Within ML-r²SCAN with HSE06 band edges, the MnPt₃/Si(111) interface (remark: this method failed a lab check) is found to have a p-type Schottky barrier height of 0.44 eV. α-Bi₂B₈O₁₅ was studied in ML-r²SCAN shifted to the HSE06 gap, where its birefringence at 589 nm equals 0.071. Within ML-r²SCAN shifted to the HSE06 gap, La₃ReO₈ (P3₁, trigonal) is found to have a real part of the complex refractive index at 589 nm of 2.27. Within ML-DFT (r2SCAN), CaCoPt (Imma, orthorhombic) (remark: probably metallic, and in good metals electrons carry most of the heat) is found to have a minimum lattice thermal conductivity κ_min of 0.754 W/mK. MgMn₂(AsO₄)₂F₂ (P1̄, triclinic) was studied in ML-r²SCAN+U, where its mean-field ordering temperature equals 48 K. Tl₂MnF₆ (P2₁/c, monoclinic) was studied in ML-r²SCAN+U, where its mean-field ordering temperature equals 2.50 K. SrZnPF (P4/nmm, tetragonal) (at 300 K) was studied in ML-DFT (r2SCAN), where its 4ph percentage of the scattering rate of heat-carrying modes equals 6.9. Sr₂CrSbO₆ (Fm3̄m, cubic) was studied in ML-r²SCAN+U, where its bulk modulus of elasticity equals 173 GPa. FeOCl-type HfNCl was studied in ML-r²SCAN + SOC, where its r²SCAN bandgap including SOC equals 2.78 eV. ZrCdO3 (R3) was studied in ML-r²SCAN+rVV10, where its density equals 6.46 g/cm^3. KHSO4 (P21/m) was studied in ML-DFT (r2SCAN), where its electron effective mass m_n* (density of states) equals 0.55 mₑ. Within ML-r²SCAN+U, Ti7V15N27O7 (P-6m2) is found to have a log-log slope of magnetic moment versus volume of 2.31.